* ThTa26C27 (space group Fm-3m): ML-r²SCAN unscreened plasma frequency 6.1 eV
* non-crystalline SnTiSe (atomic ratio Sn:Ti:Se = 59:24:17): ML-r2SCAN+rVV10 (remark: a learned potential made the glass) density 6.0 g/cm3
* Pt3Mo3Ga2 (space group Pmm2): ML-r²SCAN formation energy from the elements -0.4 eV/atom
* non-crystalline La–Pb–O–N (42.1 at.% La, 1.3 at.% Pb, 40.7 at.% O and 15.8 at.% N): ML-r2SCAN+rVV10 (remark: a learned potential made the glass) tensile modulus 68 GPa